Surrogate-model predictions

| formula | space group | system | method | result |
|---|---|---|---|---|
| β-Ga2O3 | No. 12 | Zr-on-Ga substitution neighboring Li at an interstitial site | ML-predicted HSE06 | E_bind (energy cost of separating the pair) for neutral pair from neutral constituents -0.39 eV |
| 4H-CSi | - | Nb-on-Si substitution neighboring O at an interstitial site | ML-estimated HSE06 | E_bind (energy cost of separating the pair) for Nb_Si[+] + O_i[0] -> (Nb_Si-O_i)[+] 1.06 eV |
| cubic GaSb | - | W-on-Ga substitution neighboring a Sb vacancy | surrogate HSE06 | E_bind (energy cost of separating the pair) for W_Ga[0] + V_Sb[-] -> (W_Ga-V_Sb)[-] 1.09 eV |
| α-quartz O2Si | - | C-on-O substitution neighboring Li at an interstitial site | ML-predicted HSE06 | E_bind (energy cost of separating the pair) for C_O[+] + Li_i[+] -> (C_O-Li_i)[2+] -0.46 eV |
| cubic AsB | - | Be-on-B substitution neighboring a Mo-on-B substitution | ML-predicted HSE06 | E_bind (energy cost of separating the pair) for Be_B[-] + Mo_B[+] -> (Be_B-Mo_B)[0] 0.6 eV |
| HfSiO4 | I41/amd | La on Hf's site next to Sn on Si's site | ML-estimated HSE06 | E_bind (energy cost of separating the pair) for La_Hf[0] + Sn_Si[0] -> (La_Hf-Sn_Si)[0] 0.07 eV |
| 2H-MoS2 | No. 194 | Ge-on-Mo substitution neighboring a Ti-on-Mo substitution | estimated HSE06 | E_bind (energy cost of separating the pair) for Ge_Mo[0] + Ti_Mo[-] -> (Ge_Mo-Ti_Mo)[-] 0.17 eV |
| ZnTe | F-43m | Al on Zn's site next to a vacancy of Te | estimated HSE06 | E_bind (energy cost of separating the pair) for Al_Zn[+] + V_Te[2+] -> (Al_Zn-V_Te)[3+] -0.73 eV |
| alpha-quartz GeO2 | P3121 | C on O's site next to Ti on Ge's site | surrogate HSE06 | E_bind (energy cost of separating the pair) for neutral pair from neutral constituents -0.44 eV |
| zincite (OZn) | - | Ge-on-Zn substitution neighboring C at an interstitial site | ML-predicted HSE06 | E_bind (energy cost of separating the pair) for neutral pair from neutral constituents 0.98 eV |
| zinc-blende CdTe | - | I-on-Te substitution neighboring an In-on-Cd substitution | ML-HSE06 | E_bind (energy cost of separating the pair) for I_Te[+] + In_Cd[+] + 2 e⁻ -> (I_Te-In_Cd)[0] -0.05 eV |
| B3 AlAs | - | Na-on-Al substitution neighboring O at an interstitial site | ML-HSE06 | E_bind (energy cost of separating the pair) for Na_Al[-] + O_i[0] -> (Na_Al-O_i)[-] 0.47 eV |
| sinoite (N2OSi2) | - | Fe-on-Si substitution neighboring an In-on-Si substitution | estimated HSE06 | E_bind (energy cost of separating the pair) for Fe_Si[-] + In_Si[-] -> (Fe_Si-In_Si)[2-] -0.64 eV |
| tetragonal O3SrTi | - | S-on-O substitution neighboring an O vacancy | ML-estimated HSE06 | E_bind (energy cost of separating the pair) for Fermi level at the host's own trapped hole's level -0.02 eV |
| 2H-Se2W | - | P-on-Se substitution neighboring a S-on-Se substitution | estimated HSE06 | E_bind (energy cost of separating the pair) for neutral pair from neutral constituents -0.02 eV |
| h-BN | No. 194 | Al-on-B substitution neighboring a Ta-on-B substitution | ML-predicted HSE06 | E_bind (energy cost of separating the pair) for Al_B[0] + Ta_B[2-] -> (Al_B-Ta_B)[2-] 1.25 eV |
| zinc-blende InP | - | Sc-on-In substitution neighboring a Ta-on-In substitution | ML-HSE06 | E_bind (energy cost of separating the pair) for Sc_In[0] + Ta_In[+] -> (Sc_In-Ta_In)[+] 0.03 eV |
| baddeleyite-type HfO2 | - | Mo-on-Hf substitution neighboring Na at an interstitial site | estimated HSE06 | E_bind (energy cost of separating the pair) for Mo_Hf[3-] + Na_i[0] -> (Mo_Hf-Na_i)[3-] 1.11 eV |
| alpha-OSn | - | Lu-on-Sn substitution neighboring Fe at an interstitial site | surrogate HSE06 | E_bind (energy cost of separating the pair) for neutral pair from neutral constituents 1.26 eV |
| monoclinic ZrO2 | P21/c | Sr on Zr's site next to interstitial O | ML-HSE06 | E_bind (energy cost of separating the pair) for Sr_Zr[0] + O_i[+] -> (Sr_Zr-O_i)[+] 1.37 eV |
| diamond cubic Si | - | vanadium at an interstitial site neighboring vanadium at an interstitial site | surrogate HSE06 | E_bind (energy cost of separating the pair) for neutral pair from neutral constituents 1.5 eV |
| zinc-blende SiGe | F-43m | Sb on Si's site next to interstitial Cu, an ordered alloy | ML-predicted HSE06 | E_bind (energy cost of separating the pair) for neutral pair from neutral constituents 0.67 eV |
| wurtzite GaN | - | I-on-N substitution neighboring a Ga vacancy | estimated HSE06 | E_bind (energy cost of separating the pair) for I_N[2+] + V_Ga[3-] -> (I_N-V_Ga)[-] 5.12 eV |
| zinc-blende GaP | F-43m | vacancy of Ga next to interstitial F | estimated HSE06 | E_bind (energy cost of separating the pair) for EF at the CBM -0.8 eV |